Approximate values: calculated results with some random noise added.

Note that the approximate DFT-HSE06 complex binding energy (positive if bound) for neutral defects for the vacancy-N pair (V(Mg)–N(O)) in rock-salt magnesium oxide (remark: N_O–v_Mg can rearrange into a lower defect) is about 2.0 eV.
Turning to Ga diffusing interstitially in α-quartz germanium dioxide (P3121, +3 charge state), the approximate DFT-r2SCAN upper-bound migration barrier for 3D percolation amounts to 1.56 eV.
Going by approximate r2SCAN+rVV10 with HSE06 band edges, the valence band offset E_v(SrZrN2) − E_v(InNbO4) for the SrZrN2(10-14) (R-3m)/indium niobate (11-1) (P2/c) heterointerface should be 2.69 eV.
Checked the approximate HSE06+SOC conduction band offset E_c(InAs0.9375Sb0.0625) − E_c(In0.75Ga0.25As0.8125Sb0.1875) for In0.75Ga0.25As0.8125Sb0.1875/InAs0.9375Sb0.0625 on GaSb(110) and got 0.01 eV.
